Machine-learning estimates, not calculations

estimated HSE06 run on baddeleyite-type HfO2, extra, interstitial Co atom paired with an O_i interstitial finished: binding energy (positive if they attract) (Co_i(+3) + O_i(0) → Co_i–O_i(+3)) = 0.34 eV
ML-HSE06 run on diamond cubic Si, N_i defect next to the In_Si substitutional defect finished: charge-neutral pair binding energy = 1.45 eV